Surrogate-model predictions

{"compound": "Pb(001) on NbB(010) (CrB structure)", "method": "ML-r2SCAN+rVV10", "remark": "this method has passed no lab check, and failed one on pairs that react", "work of separation [J/m^2]": 2.2}
{"compound": "AgScO₂ (011̄2) grown on MgBr₂ (0001)", "method": "ML-r2SCAN+rVV10", "work of separation [J/m^2]": 0.3}
{"compound": "PmPo (100) grown on Hf₃Al₃C₅ (0001)", "method": "ML-r2SCAN+rVV10", "work of separation [J/m^2]": 1.6}
{"compound": "RbTmO₂ (0001) grown on ZnTe (110)", "method": "ML-r2SCAN+rVV10", "work of separation [J/m^2]": 0.2}
{"compound": "R-3m Bi4Se3(0001) on P63mc MoN(10-11)", "method": "ML-r2SCAN+rVV10", "work of separation [J/m^2]": 1.5}
{"compound": "CdF₂ (111) grown on Ag₂O (100)", "method": "ML-r2SCAN+rVV10", "work of separation [J/m^2]": 1}
{"compound": "Cmce Ga(111) on R-3m KTbS2(10-14)", "method": "ML-r2SCAN+rVV10", "remark": "this method failed a lab check: work of separation", "work of separation [J/m^2]": 0.8}
{"compound": "R-3c Ni3C(01-12) on P63/mmc Co(10-10)", "method": "ML-r2SCAN+rVV10", "work of separation [J/m^2]": 3.7}
{"compound": "Immm Ti3B4(001) on Pnma CsPbBr3(010)", "method": "ML-r2SCAN+rVV10", "remark": "this method failed a lab check: work of separation", "work of separation [J/m^2]": 1.3}
{"compound": "Sn (100) grown on NbP (101)", "method": "ML-r2SCAN+rVV10", "work of separation [J/m^2]": 2}
{"compound": "CuInO₂ (011̄2) grown on NiPS₃ (001)", "method": "ML-r2SCAN+rVV10", "work of separation [J/m^2]": 0.5}
{"compound": "ZrH₂ (101) grown on NdGa₂ (101̄1)", "method": "ML-r2SCAN+rVV10", "work of separation [J/m^2]": 1.9}
{"compound": "CuAl (101̄) grown on BiAlO₃ (112̄0)", "method": "ML-r2SCAN+rVV10", "remark": "this method failed a lab check: work of separation", "work of separation [J/m^2]": 2.1}
{"compound": "Rb₂S (110) grown on ZnO (101̄0)", "method": "ML-r2SCAN+rVV10", "work of separation [J/m^2]": 1.1}
{"compound": "Pnma SrNbO3(100) on P-3m1 Sm2O2Se(01-11)", "method": "ML-r2SCAN+rVV10", "remark": "this method failed a lab check: work of separation", "work of separation [J/m^2]": 1.9}
{"compound": "Pm-3m TiTc(110) on P63mc BeO(11-20)", "method": "ML-r2SCAN+rVV10", "remark": "this method failed a lab check: work of separation", "work of separation [J/m^2]": 1.2}
{"compound": "PdTe (101̄0) grown on Ni₃Sn₄ (201̄)", "method": "ML-r2SCAN+rVV10", "work of separation [J/m^2]": 1.3}
{"compound": "F-43m ZnS(110) on C2/c Y2MoO6(010)", "method": "ML-r2SCAN+rVV10", "work of separation [J/m^2]": 1}
{"compound": "Ni₃S₂ (101̄1) grown on AgAuF₄ (100)", "method": "ML-r2SCAN+rVV10", "remark": "this method failed a lab check: work of separation", "work of separation [J/m^2]": 0.7}
{"compound": "Th (111) grown on CaBr₂ (110)", "method": "ML-r2SCAN+rVV10", "remark": "this method failed a lab check: work of separation", "work of separation [J/m^2]": 0.5}
{"compound": "cubic GaN (110) grown on GdScO₃ (001)", "method": "ML-r2SCAN+rVV10", "work of separation [J/m^2]": 2.4}
{"compound": "Pnma Sb2Se3(101) on R-3m NaInSe2(10-14)", "method": "ML-r2SCAN+rVV10", "work of separation [J/m^2]": 0.3}
{"compound": "Ba₃As₂O₈ (0001) grown on CaMg₂As₂ (0001)", "method": "ML-r2SCAN+rVV10", "work of separation [J/m^2]": 0.6}
{"compound": "Fe₃Al (100) grown on ZrPtGe (101)", "method": "ML-r2SCAN+rVV10", "work of separation [J/m^2]": 4}
{"compound": "Im-3m W(100) on Cmcm ScGe(010)", "method": "ML-r2SCAN+rVV10", "work of separation [J/m^2]": 3.3}
{"compound": "In (110) grown on WC (101̄1)", "method": "ML-r2SCAN+rVV10", "work of separation [J/m^2]": 2.5}
{"compound": "VH₂ (111) grown on PbSe (111)", "method": "ML-r2SCAN+rVV10", "remark": "this method failed a lab check: work of separation", "work of separation [J/m^2]": 0.5}
{"compound": "V₃Si (100) grown on Ca₂Si (100)", "method": "ML-r2SCAN+rVV10", "remark": "this method failed a lab check: work of separation", "work of separation [J/m^2]": 1.9}
{"compound": "film of Ni (111) on CaSnO₃ (001) (orthorhombic perovskite structure)", "method": "ML-r2SCAN+rVV10", "remark": "this method failed a lab check: a work of adhesion's change between two substrates", "work of separation [J/m^2]": 2.1}
{"compound": "Ni₂Ge (100) grown on Tm (101̄0)", "method": "ML-r2SCAN+rVV10", "work of separation [J/m^2]": 3.6}
{"compound": "Gd₃BiO₃ (001) grown on Cs₂S₃ (110)", "method": "ML-r2SCAN+rVV10", "work of separation [J/m^2]": 0.7}
{"compound": "W₂C (010) grown on Ca₂Sn (100)", "method": "ML-r2SCAN+rVV10", "remark": "this method failed a lab check: work of separation", "work of separation [J/m^2]": 2.2}